The (031) surface of Co2RuB2 [Pnnm] was studied in ML-r²SCAN, where its electron work function equals 5.04 eV.